Estimated by a model fitted to DFT

| formula | method | remark | work of separation (WoS) [J/m^2] |
|---|---|---|---|
| Pm-3m CoGa(110) on R-3m KNdS2(0001) | ML-r2SCAN+rVV10 | this method failed a lab check: work of separation | 0.41 |
| P63/mmc Co(0001) on Cmcm ZrSi2(021) | ML-r2SCAN+rVV10 | - | 3.49 |